{"compound": "La15PbO24", "space_group": "R-3, #148", "method": "ML-HSE06 hybrid DFT", "estimated bandgap [eV]": 1.64}
{"compound": "FeTaO4", "space_group": "C2/m, #12", "method": "ML-r²SCAN+U, with HSE06's ε∞", "static dielectric constant ε0": 17.4}
{"compound": "amorphous Ge14Se66Te20", "method": "ML-r2SCAN meta-GGA", "remark": "a learned potential made the glass", "total dielectric constant (electronic + ionic)": 12.5}
{"compound": "AgGaO2", "space_group": "R-3m", "system": "Ga on Ag's site", "method": "ML-r²SCAN with HSE06 band edges", "remark": "further charges may be stable", "E(+/0) - E_VBM [eV]": 1.14}
{"compound": "Cu2MgSiSe2S2", "space_group": "C2, #5", "system": "(30-1) slab, from the bulk band edges", "method": "ML-r2SCAN meta-GGA", "ionisation energy [eV]": 5.36}
{"compound": "Li2MgHfZrN4", "space_group": "P3m1, #156", "system": "(11-20) slab", "method": "ML-r2SCAN meta-GGA", "ionisation energy [eV]": 4.04}
{"compound": "BiInO3", "space_group": "P2_1/c, #14", "method": "ML-r2SCAN meta-GGA", "remark": "without LO-TO splitting", "highest phonon wavenumber at q = 0 (without LO–TO splitting) [1/cm]": 608}
{"compound": "Gd4Zr3O12", "space_group": "P1", "system": "at 300 K", "method": "ML-r2SCAN meta-GGA", "isotope-pure lattice thermal conductivity (LTC) [W/m·K]": 3.16}
{"compound": "ML MoSSe (S side down) supported on Pb(110)", "method": "ML-r²SCAN+rVV10 with HSE06 band edges", "remark": "this method failed a lab check", "n-type Schottky barrier height [eV]": 0.22}
{"compound": "BaMg3Ti4S12", "space_group": "P2_1/c, #14", "system": "temperature: 300", "method": "ML-r2SCAN meta-GGA", "average LTC at 300 K excluding isotope scattering, from r2SCAN Boltzmann transport calculations [W/m·K]": 1.19}
{"compound": "IrMg/a-HfO2 stack", "method": "ML-r2SCAN meta-GGA", "remark": "a learned potential made the glass; this method failed a lab check", "WF_eff [eV]": 3.51}
{"compound": "BaAl(BO3)F2", "space_group": "P6_3/m, #176", "system": "V_{Al} defect, under the most favorable growth conditions for the defect", "method": "ML-r²SCAN with HSE06 band edges", "remark": "further charges may be stable", "formation energy with the Fermi level at midgap [eV]": 2.06}
{"compound": "Ni3Co20B6", "space_group": "P312", "method": "ML-r2SCAN meta-GGA", "mean linear CTE at 300 K [×10⁻⁶ K⁻¹]": 11.1}
{"compound": "Ni6AsSb", "space_group": "P4/mmm, #123", "method": "ML-HSE06 hybrid DFT", "estimated bandgap [eV]": 0.00}
{"compound": "PrAs2Sn2", "space_group": "I4/mmm, #139", "method": "ML-r2SCAN meta-GGA", "modulus of rigidity (G) [GPa]": 26.7}
{"compound": "BaIn2Ge6As2", "space_group": "P-3m1, #164", "system": "(10-11) slab", "method": "ML-r2SCAN meta-GGA", "vacuum work function [eV]": 4.06}